To the reader: each result here is what a machine-learned model estimates the named functional would give, not a calculation or measurement. Some random noise has been added.

In the surrogate HSE06 description of the Co interstitial and substitutional Au on the Si site in adjacent positions in the silicon lattice, the neutral-pair binding energy (positive when the pair is more stable than its separate neutral parts) is 0.90 eV.
For a system consisting of the vacancy-centred N2Sn2V cluster in germanium (remark: all defects neutral), the surrogate HSE06 total binding energy is 4.2 eV.
With exchange and correlation described by surrogate HSE06, the full dissociation energy (cost of separating the cluster into a vacancy and individual dopants, all neutral) for a cluster of one Zn and two Mg substituted next to a vacancy in Si is about 5.7 eV.
The surrogate HSE06 prediction for the defect binding energy (pair and separate parts all uncharged, positive means bound) of the 1NN complex of a single Cr atom replacing Ge with Cr at an interstitial site in SiGe, ordered as zinc blende (the real alloy is random) is 2.46 eV.
Checked the surrogate HSE06 interstitial-to-cluster binding energy for one S atom in an interstitial position held at a vacancy decorated with four As on adjacent substitutional sites in silicon (remark: all defects neutral) and got 0.9 eV.
Modelling one B atom in an interstitial position with substitutional Cl on the Si site as its nearest neighbour in Si (Fd-3m) with surrogate HSE06, one finds that the pair dissociation energy (energy needed to split the neutral pair into isolated neutral defects) is 3.9 eV.
In surrogate HSE06, the pair binding energy associated with a pair of adjacent defects in Ge comprising an extra N atom between lattice sites and interstitial Ni (remark: all defects neutral) is 1.6 eV.
In this work, the binding energy (neutral pair relative to its separate neutral parts, positive if bound) for silicon containing Pd on a host lattice site and Ti on the Si sublattice as nearest neighbours at the surrogate HSE06 level is 0.9 eV.
This section concerns one Li atom in an interstitial position attached to the vacancy-dopant cluster Be4V in Ge (Fd-3m), whose attachment energy (one extra neutral interstitial joining a neutral cluster, positive if bound) in surrogate HSE06 is about 1.5 eV.
With surrogate HSE06, the defect-pair binding energy for the N_i defect and the Re-on-Si substitution side by side in SiGe (remark: all defects neutral) is 1.8 eV.
Within the surrogate HSE06 approximation, the neutral complex binding energy for a complex of Ga at a site normally held by Ge and an extra Ta atom between lattice sites at nearest-neighbour separation in SiGe, ordered as zinc blende (the real alloy is random) takes the value 1.5 eV.
